# Approximate values from a learned model for materials that may not exist (not first-principles results)

When a-SiO2 covered by MoCa is calculated with ML-r2SCAN meta-GGA (remark: a learned potential made the glass), the work per unit area to separate the interface without relaxation is 2.62 J/m^2.
We ran ML-r2SCAN meta-GGA on a-HfSiO4 covered by BaSn (remark: a learned potential made the glass) and found that its work per unit area to separate the interface without relaxation is 1.73 J/m^2.
We ran ML-r2SCAN meta-GGA on a-ZrO2 covered by CdPt (remark: a learned potential made the glass) and found that its work per unit area to separate the interface without relaxation is 1.10 J/m^2.
When a-HfSiO4 covered by Os3Sn is calculated with ML-r2SCAN meta-GGA (remark: a learned potential made the glass), the work per unit area to separate the interface without relaxation is 0.31 J/m^2.
When Sc3Pt on amorphous Al2O3 is calculated with ML-r2SCAN meta-GGA (remark: a learned potential made the glass), the work per unit area to separate the interface without relaxation is 3.73 J/m^2.
When Co3Sc on amorphous ZrO2 with 4.5 O/nm² between them is calculated with ML-r2SCAN meta-GGA (remark: a learned potential made the glass), the work per unit area to separate the interface without relaxation is 3.88 J/m^2.
When largely disordered La3Cr on amorphous Al2O3 with 4.5 O/nm² between them is calculated with ML-r2SCAN meta-GGA (remark: a learned potential made the glass), the work per unit area to separate the interface without relaxation is 3.28 J/m^2.
We ran ML-r2SCAN meta-GGA on a-ZrO2 covered by crystalline Sc (remark: a learned potential made the glass) and found that its work per unit area to separate the interface without relaxation is 5.22 J/m^2.
When a-Al2O3 covered by largely disordered Rh3Y is calculated with ML-r2SCAN meta-GGA (remark: a learned potential made the glass), the work per unit area to separate the interface without relaxation is 3.22 J/m^2.
We ran ML-r2SCAN meta-GGA on a-Al2O3 covered by crystalline W3YC4 (remark: a learned potential made the glass) and found that its work per unit area to separate the interface without relaxation is 1.80 J/m^2.
When a-ZrO2 covered by largely disordered LaW, interfacial oxygen 7 nm⁻² is calculated with ML-r2SCAN meta-GGA (remark: a learned potential made the glass), the work per unit area to separate the interface without relaxation is 3.70 J/m^2.
When crystalline MoTaC2 on amorphous Al2O3 is calculated with ML-r2SCAN meta-GGA (remark: a learned potential made the glass), the work per unit area to separate the interface without relaxation is 1.16 J/m^2.
When Mg3Ni on amorphous SiO2 is calculated with ML-r2SCAN meta-GGA (remark: a learned potential made the glass), the work per unit area to separate the interface without relaxation is 1.07 J/m^2.
When a-ZrO2 covered by Ca3Sn is calculated with ML-r2SCAN meta-GGA (remark: a learned potential made the glass), the work per unit area to separate the interface without relaxation is 3.19 J/m^2.
We ran ML-r2SCAN meta-GGA on a-Al2O3 covered by crystalline Pt3Ni, interfacial oxygen 2 nm⁻² (remark: a learned potential made the glass) and found that its work per unit area to separate the interface without relaxation is 1.48 J/m^2.
When a-Al2O3 covered by Co3Lu is calculated with ML-r2SCAN meta-GGA (remark: a learned potential made the glass), the work per unit area to separate the interface without relaxation is 2.74 J/m^2.
We ran ML-r2SCAN meta-GGA on crystalline Ta3Ni on amorphous Al2O3 (remark: a learned potential made the glass) and found that its work per unit area to separate the interface without relaxation is 3.27 J/m^2.
When a-ZrO2 covered by Ta3Ag is calculated with ML-r2SCAN meta-GGA (remark: a learned potential made the glass), the work per unit area to separate the interface without relaxation is 2.04 J/m^2.
When a-Al2O3 covered by largely disordered AgAl, interfacial oxygen 2 nm⁻² is calculated with ML-r2SCAN meta-GGA (remark: a learned potential made the glass), the work per unit area to separate the interface without relaxation is 2.50 J/m^2.
We ran ML-r2SCAN meta-GGA on a-Al2O3 covered by crystalline HfN (remark: a learned potential made the glass) and found that its work per unit area to separate the interface without relaxation is 1.11 J/m^2.
When a-Al2O3 covered by Sb3Ag is calculated with ML-r2SCAN meta-GGA (remark: a learned potential made the glass), the work per unit area to separate the interface without relaxation is 0.28 J/m^2.
We ran ML-r2SCAN meta-GGA on a-HfSiO4 covered by BiMo (remark: a learned potential made the glass) and found that its work per unit area to separate the interface without relaxation is 0.13 J/m^2.
We ran ML-r2SCAN meta-GGA on a-HfO2 covered by crystalline W3TaN4 (remark: a learned potential made the glass) and found that its work per unit area to separate the interface without relaxation is 1.36 J/m^2.
When a-HfSiO4 covered by Tc3Ni is calculated with ML-r2SCAN meta-GGA (remark: a learned potential made the glass), the work per unit area to separate the interface without relaxation is 1.36 J/m^2.
We ran ML-r2SCAN meta-GGA on a-HfO2 covered by Ti3Tl (remark: a learned potential made the glass) and found that its work per unit area to separate the interface without relaxation is 2.58 J/m^2.
When a-HfSiO4 covered by GaLu is calculated with ML-r2SCAN meta-GGA (remark: a learned potential made the glass), the work per unit area to separate the interface without relaxation is 2.33 J/m^2.
When a-HfO2 covered by NiTa, interfacial oxygen 4.5 nm⁻² is calculated with ML-r2SCAN meta-GGA (remark: a learned potential made the glass), the work per unit area to separate the interface without relaxation is 3.34 J/m^2.
We ran ML-r2SCAN meta-GGA on a-HfO2 covered by largely disordered AlY, interfacial oxygen 7 nm⁻² (remark: a learned potential made the glass) and found that its work per unit area to separate the interface without relaxation is 3.36 J/m^2.
When a-HfSiO4 covered by Y3Ti, interfacial oxygen 7 nm⁻² is calculated with ML-r2SCAN meta-GGA (remark: a learned potential made the glass), the work per unit area to separate the interface without relaxation is 2.66 J/m^2.
We ran ML-r2SCAN meta-GGA on a-Al2O3 covered by Cu3Si (remark: a learned potential made the glass) and found that its work per unit area to separate the interface without relaxation is 0.98 J/m^2.
We ran ML-r2SCAN meta-GGA on a-HfSiO4 covered by Zr3Rh (remark: a learned potential made the glass) and found that its work per unit area to separate the interface without relaxation is 2.65 J/m^2.
When a-Al2O3 covered by CMg is calculated with ML-r2SCAN meta-GGA (remark: a learned potential made the glass), the work per unit area to separate the interface without relaxation is 2.02 J/m^2.